Machine-learning estimates, not calculations

compound	functional	remark	work of separation [J/m²]
Im-3m Ra(110) on P63/mmc ZrNi3(10-11)	surrogate r2SCAN+rVV10	-	2.08
hexagonal WC(10-11)/rhombohedral KLaS2(0001) interface	surrogate r2SCAN+rVV10	this method failed a lab check: work of separation	0.3
tetragonal FePt(101)/tetragonal MoSi2(110) interface	surrogate r2SCAN+rVV10	-	3.92
cubic CoCr2O4(110)/mullite-type Bi2Al4O9(100) interface	surrogate r2SCAN+rVV10	-	1.54
WC-type MoP(10-10)/hexagonal CdS(10-10) interface	surrogate r2SCAN+rVV10	this method failed a lab check: work of separation	0.87
Ga(010) deposited on PtSi(210)	surrogate r2SCAN+rVV10	this method has passed no lab check, and failed one on pairs that react	1.99
cubic VH2(110)/hexagonal Co(0001) interface	surrogate r2SCAN+rVV10	-	3.58
cubic ZnSe(110)/half-Heusler VFeSb(110) interface	surrogate r2SCAN+rVV10	-	1.94
R-3m Bi(01-15) on Pm-3m ScPt(111)	surrogate r2SCAN+rVV10	-	1.74
rhombohedral KYS2(0001)/cubic LiI(100) interface	surrogate r2SCAN+rVV10	-	0.18
Rh(001) deposited on YAlO3(100)	surrogate r2SCAN+rVV10	this method failed a lab check: a work of adhesion's change between two substrates	1.64
Fm-3m TaN(100) on P-3m1 Cs2PtC2(11-20)	surrogate r2SCAN+rVV10	this method failed a lab check: work of separation	1.06
orthorhombic TlAgTe(101)/orthorhombic KCuO2(010) interface	surrogate r2SCAN+rVV10	-	0.34
cubic Mo3Si(110)/cubic Sc2O3(110) interface	surrogate r2SCAN+rVV10	this method failed a lab check: work of separation	2.17
orthorhombic NiFe2O4(100) [spinel (110)]/cubic CuI(100) interface	surrogate r2SCAN+rVV10	-	0.66
CsCl-type SmRh(110)/orthorhombic LaYO3(100) interface	surrogate r2SCAN+rVV10	this method failed a lab check: work of separation	1.78
Pm-3m TbHg(110) on P-4m2 Si3Ge(110) [diamond structure (100)]	surrogate r2SCAN+rVV10	this method failed a lab check: work of separation	2.31
cubic ThN(111)/α-Ta(110) interface	surrogate r2SCAN+rVV10	-	3.38
P-4m2 HgCdTe2(001) [zincblende (100)] on Fm-3m KCl(100)	surrogate r2SCAN+rVV10	-	0.27
Ca(001) deposited on HfN(001)	surrogate r2SCAN+rVV10	this method has passed no lab check, and failed one on pairs that react	1.38
cubic ScSb(100)/trigonal Pr2O2Se(0001) interface	surrogate r2SCAN+rVV10	this method failed a lab check: work of separation	0.88
monoclinic Ni3Sn4(20-1)/cubic NiAl(111) interface	surrogate r2SCAN+rVV10	-	2.96
R-3c LaCuO3(11-20) on P-43m Cu3TaSe4(110)	surrogate r2SCAN+rVV10	this method failed a lab check: work of separation	0.92
Pnma CaZrO3(100) on Pca21 CoAsS(010)	surrogate r2SCAN+rVV10	-	1.12